Machine-learning estimates for known or invented materials (not simulated directly):

ML-DFT-r2SCAN predicts that the neutral point defect V_N in CaIrSiN [P4/nmm, #129] (N-rich conditions) has a formation enthalpy of 2.83 eV.
ML-r2SCAN+rVV10 predicts that the neutral point defect V_Ga in CdGaSbS [R3m, #160] (Ga-rich conditions) has a formation enthalpy of 2.74 eV.